# Machine-learning estimates for possibly hypothetical materials (not calculations)

We ran ML-r2SCAN on non-crystalline Co-B-Si-Zr (21 at.% B, 15 at.% Si and 11 at.% Zr, balance Co) (remark: a learned potential made the glass) and found that its per-atom formation energy is -0.2 eV per atom.
We ran ML-r²SCAN with HSE06's shift on tantalum barium titanium oxide glass (Ta₀.₄₅Ba₀.₃₃Ti₀.₂₂O₁.₈₉₅) (remark: a learned potential made the glass; this method failed a lab check) and found that its estimated Tauc optical gap is 4.7 eV.
We ran ML-r²SCAN+D4 on U4C3Cl2 in P-3m1 and found that its bulk modulus B is 60 GPa.
When Ac4 Br1 F10 I1 in No. 82 is calculated with ML-r2SCAN, the effective mass of holes is 5 m₀.
We ran ML-r²SCAN with HSE06's shift on hafnium scandium oxide glass (Hf₀.₉₆Sc₀.₀₄O₁.₉₈) (remark: a learned potential made the glass; this method failed a lab check) and found that its estimated Tauc optical gap is 5.5 eV.
When NiAl (110) on top of Ti-terminated PbTiO₃ (100) (tetragonal perovskite type) is calculated with ML-r²SCAN+rVV10 with HSE06 band edges, the E_c − E_F at the interface is 0.6 eV.
We ran ML-r²SCAN with HSE06 band edges on Si (111) covered by VNi₂Ga, with interfacial Ge (remark: this method failed a lab check) and found that its E_c − E_F at the interface is 0.4 eV.
When Ba1 Cu1 Ge1 Th1 in No. 160 is calculated with ML-r²SCAN+rVV10, the Drude plasma frequency is 1.8 eV.